All results below come from a machine-learned surrogate that estimates what the named method would give; none is a calculation or measurement. Some random noise has been added.

Estimated film-substrate work of separation (including relaxation, with the impurity remaining on the surface where it is more stable) for Ag(001) on W2C(111) (ζ-Fe2N type) with a sheet density of 1.4e15 fluorine atoms per cm² between them (remark: this method has passed no lab check, and failed one on pairs that react) (ML-estimated r²SCAN+rVV10): 1.5 J/m2.
As for Ag(001)/Ru-ended RuSi(111) (caesium chloride type) with a sheet density of 6.0e14 boron atoms per cm² between film and substrate (remark: not checked against measurements), the work of separation after relaxation with ML-estimated DFT (r2SCAN) comes out at 2.36 J/m2.
At the ML-estimated DFT (r2SCAN) level, the relaxed separation work for Pd2Si(11-21) (Fe2P type) coated with Ru(0001), with 0.62 ML of silicon at the boundary (remark: not checked against measurements) is 2.60 J/m2.
Applied to Au(001) on Al-ended Nb2AlC(0001) (211 MAX type) with 8.0 silicon atoms per square nanometre where the two meet (remark: not checked against measurements), ML-estimated DFT (r2SCAN) gives the work of separation (relaxed separated slabs minus the joined interface, per unit area, with the impurity on its preferred side) as 1.9 J/m2.
In the case of the Co(0001)/Al-ended V2AlC(0001) (211 MAX type) stack with chlorine at an areal density of 13.9 nm^-2 between the layers (remark: not checked against measurements), the relaxed work of adhesion from ML-estimated DFT (r2SCAN) is 1.7 J/m2.
For a system consisting of Ir(111) deposited over carbon at a dose of 9.3e14 cm^-2 on MoB2(01-12) (rhombohedral MoB2 type) (remark: not checked against measurements), the ML-estimated DFT (r2SCAN) relaxed adhesion energy (work per area to split the interface, minimized over which surface keeps the impurity) is about 3.51 J/m2.
In the ML-estimated DFT (r2SCAN) description of W-ended WC(0001) (tungsten carbide type) coated with La(111), with 1.3e15 magnesium atoms per square centimetre at the boundary (remark: not checked against measurements), the relaxed film-substrate work of separation is 1.7 J/m2.
Note on a film of Ag(001) on GeO2(100) (rutile structure) with 1.2e15 atoms/cm² of chlorine at the interface (remark: not checked against measurements): work of separation after relaxation with ML-estimated DFT (r2SCAN) is 0.07 J/m2.
The ML-estimated DFT (r2SCAN) result for the relaxed work of adhesion of TiAl(101) on CaF2(111) (fluorite type) with manganese at 0.43 monolayer coverage trapped beneath the film (remark: not checked against measurements) is 0.6 J/m2.
For Mo-ended Mo2B(001) (CuAl2 type) coated with In(101), with sulfur at 0.60 monolayer coverage at the boundary (remark: not checked against measurements), the relaxed separation work (lower of the values for leaving the impurity on the film or on the substrate) at the ML-estimated DFT (r2SCAN) level of theory is 0.6 J/m2.
The predicted impurity-modified work of separation for an overlayer of Ta(110) on Al-ended Ti2AlN(0001) (211 MAX type) with 5.2e14 atoms/cm² of silicon at the buried interface (remark: this method has passed no lab check, and failed one on pairs that react), using ML-estimated r²SCAN+rVV10, is 2.87 J/m2.
At the ML-estimated DFT (r2SCAN) level, the separation energy per unit area (after relaxation, impurity kept on the side that minimizes the energy) for a film of Mo(110) on BaO-ended BaTiO3(001) (cubic perovskite type) with magnesium at a dose of 7.9e14 cm^-2 at the interface (remark: not checked against measurements) is 0.8 J/m2.
The ML-estimated DFT (r2SCAN) functional places the relaxed film-substrate work of separation for Nb(110) on SrO-ended SrTiO3(001) (cubic perovskite type) with 0.80 ML of magnesium between them (remark: not checked against measurements) at 0.8 J/m2.
Evaluating the relaxed separation work for Sb(0001) bonded to La2O3(0001) (A-type sesquioxide type) with hydrogen at 1.14 monolayer coverage in between (remark: this method failed a lab check: a work of adhesion's change between two substrates) with ML-estimated r²SCAN+rVV10 gives about 0.3 J/m2.
